Estimates from a network trained on simulations for real and hypothetical materials:

We ran ML-r2SCAN on hexagonal CaHfN2 (space group P6_3/mmc, hexagonal) and found that its predicted band gap is 1.0 eV.

When Ta2Ti12Ni15Pd27Rh (space group Cm) is calculated with ML-r2SCAN, the predicted band gap is 0.0 eV.